ML estimates for possibly hypothetical materials.

Compound, Method, Remark, Result
"Pb0.5Sr0.5HfO3/KNbO3 heterostructure, (001) orientation, at the in-plane lattice constant of LaAlO3", an ML model of a dielectric-dependent hybrid + spin-orbit coupling, this method failed a lab check, band offset VBM(Sr0.5Pb0.5HfO3) − VBM(KNbO3) 1.20 eV
β-Al0.75Ga1.25O3/β-Al0.75In0.25GaO3 on β-Al0.25Ga1.75O3(001), an ML model of a dielectric-dependent hybrid + spin-orbit coupling, this method failed a lab check, band offset VBM(β-Al0.75Ga1.25O3) − VBM(β-Al0.75In0.25GaO3) -0.03 eV
"BaTi0.75Sn0.25O3/PbTi0.75Sn0.25O3 heterostructure, (001) orientation, at the in-plane lattice constant of Sr0.5Ca0.5TiO3", an ML model of a dielectric-dependent hybrid + spin-orbit coupling, this method failed a lab check, band offset VBM(BaSn0.25Ti0.75O3) − VBM(PbSn0.25Ti0.75O3) -1.20 eV
"LaScO3/SrSnO3 heterostructure, (001) orientation, at the in-plane lattice constant of SrTiO3", an ML model of a dielectric-dependent hybrid + spin-orbit coupling, this method failed a lab check, band offset VBM(LaScO3) − VBM(SrSnO3) 0.83 eV
KNbO3/LaAl0.25In0.75O3 on Sr0.5Pb0.5TiO3(001), an ML model of a dielectric-dependent hybrid + spin-orbit coupling, this method failed a lab check, band offset VBM(KNbO3) − VBM(LaAl0.25In0.75O3) -0.22 eV
"NaSb0.75Ta0.25O3/SrHfO3 heterostructure, (001) orientation, at the in-plane lattice constant of LaScO3", an ML model of a dielectric-dependent hybrid + spin-orbit coupling, this method failed a lab check, band offset VBM(NaTa0.25Sb0.75O3) − VBM(SrHfO3) 0.03 eV
"LaScO3/CaSnO3 heterostructure, (001) orientation, at the in-plane lattice constant of SrZrO3", an ML model of a dielectric-dependent hybrid + spin-orbit coupling, this method failed a lab check, band offset VBM(LaScO3) − VBM(CaSnO3) 0.66 eV
"LaScO3/PbTiO3 heterostructure, (001) orientation, at the in-plane lattice constant of CaZr0.25Hf0.75O3", an ML model of a dielectric-dependent hybrid + spin-orbit coupling, this method failed a lab check, band offset VBM(LaScO3) − VBM(PbTiO3) -1.13 eV
"KNb0.25Ta0.75O3/SrHfO3 heterostructure, (001) orientation, at the in-plane lattice constant of GdScO3", an ML model of a dielectric-dependent hybrid + spin-orbit coupling, this method failed a lab check, band offset VBM(KTa0.75Nb0.25O3) − VBM(SrHfO3) 0.24 eV
LaIn0.25Lu0.75O3/BaZr0.5Sn0.5O3 on BaSn0.5Ge0.5O3(001), an ML model of a dielectric-dependent hybrid + spin-orbit coupling, this method failed a lab check, band offset VBM(LaIn0.25Lu0.75O3) − VBM(BaZr0.5Sn0.5O3) 0.99 eV
"Pb0.5Ca0.5HfO3/SrHfO3 heterostructure, (001) orientation, at the in-plane lattice constant of SrZr0.5Ti0.5O3", an ML model of a dielectric-dependent hybrid + spin-orbit coupling, this method failed a lab check, band offset VBM(Ca0.5Pb0.5HfO3) − VBM(SrHfO3) 1.52 eV
K0.5Ag0.5NbO3/CaSnO3 on KTa0.5Sb0.5O3(001), an ML model of a dielectric-dependent hybrid + spin-orbit coupling, this method failed a lab check, band offset VBM(K0.5Ag0.5NbO3) − VBM(CaSnO3) 1.13 eV
LaAl0.5Y0.5O3/K0.5Ag0.5SbO3 on K0.5Ag0.5SbO3(001), an ML model of a dielectric-dependent hybrid + spin-orbit coupling, this method failed a lab check, band offset VBM(LaAl0.5Y0.5O3) − VBM(K0.5Ag0.5SbO3) -0.52 eV
LaScO3/Sr0.5Pb0.5SnO3 on BiAl0.75Sc0.25O3(001), an ML model of a dielectric-dependent hybrid + spin-orbit coupling, this method failed a lab check, band offset VBM(LaScO3) − VBM(Sr0.5Pb0.5SnO3) -0.52 eV
"PbSn0.75Hf0.25O3/SrHf0.25Zr0.75O3 heterostructure, (001) orientation, at the in-plane lattice constant of Ba0.5Pb0.5Sn0.5Ti0.5O3", an ML model of a dielectric-dependent hybrid + spin-orbit coupling, this method failed a lab check, band offset VBM(PbHf0.25Sn0.75O3) − VBM(SrZr0.75Hf0.25O3) 0.97 eV
"β-Al0.75In0.5Ga0.75O3/β-Ga1.25Al0.75O3 heterostructure, (010) orientation, at the in-plane lattice constant of β-Al0.5In0.5GaO3", an ML model of a dielectric-dependent hybrid + spin-orbit coupling, this method failed a lab check, band offset VBM(β-Al0.75In0.5Ga0.75O3) − VBM(β-Al0.75Ga1.25O3) -0.04 eV